Surrogate-model predictions

{"compound": "Fm-3m PbSe(111) on P63/m AcCl3(10-10)", "method": "ML-r2SCAN+rVV10", "work of separation [J m⁻²]": 0.3}
{"compound": "tetragonal YB4(001) covered by cubic TaC(100)", "method": "ML-r2SCAN+rVV10", "work of separation [J m⁻²]": 2.3}
{"compound": "tetragonal VNi3(001) covered by tetragonal Nb4N5(001)", "method": "ML-r2SCAN+rVV10", "work of separation [J m⁻²]": 3.4}
{"compound": "FeB-type TiB(101) covered by body-centered cubic W(111)", "method": "ML-r2SCAN+rVV10", "work of separation [J m⁻²]": 4.9}
{"compound": "orthorhombic Pd3S(110) covered by cubic TaC(100)", "method": "ML-r2SCAN+rVV10", "work of separation [J m⁻²]": 2.2}
{"compound": "hexagonal YGa2(10-11) covered by orthorhombic Pd7Se4(110)", "method": "ML-r2SCAN+rVV10", "work of separation [J m⁻²]": 2.5}
{"compound": "hexagonal LiO(0001) covered by tetragonal ZnGa2S4(100)", "method": "ML-r2SCAN+rVV10", "work of separation [J m⁻²]": 0.4}
{"compound": "Pm-3m MgAu(111) on P6/mmm HfB2(10-11)", "method": "ML-r2SCAN+rVV10", "work of separation [J m⁻²]": 2.4}